Values estimated by a neural network for real and hypothetical materials

We ran ML-r2SCAN with HSE06 band edges on the Ni_{Cu} defect in CuAlSi2As4 (Pmn2_1, no. 31) (remark: further charges may be stable) and found that its transition level above valence band (0/-1) is 0.86 eV. We ran ML-r²SCAN on the Mg_{Al} defect in Sr3Al2MoO9 (P-3m1, no. 164) (remark: further charges may be stable) and found that its transition level above valence band (0/-1) is 0.50 eV. We ran ML-HSE on the Tm_{La} defect in LaAlO3 (R-3c, no. 167) (remark: further charges may be stable; 4f levels left out) and found that its transition level above valence band (0/-1) is 5.49 eV. When the K_{Ba} defect in BaLaAuTeSe2 (Cmcm, no. 63) is calculated with ML-HSE (remark: further charges may be stable), the transition level above valence band (0/-1) is 0.01 eV.